Surrogate-model predictions

At the ML-r2SCAN+rVV10 level, the cubic Co₂MnSn(100)/cubic TbHg(100) interface shows a work of separation of 3.62 J/m².

At the ML-r2SCAN+rVV10 level, the tetragonal Nb₃B₂(100)/tetragonal YSi₂(103) interface shows a work of separation of 3.33 J/m².

At the ML-r2SCAN+rVV10 level, the cubic Al(100)/rhombohedral CaSnO₃(0001) interface (remark: this method failed a lab check: work of separation) shows a work of separation of 0.52 J/m².

At the ML-r2SCAN+rVV10 level, Fm-3m Al(100) on Pm-3m VIr3(110) shows a work of separation of 5.34 J/m².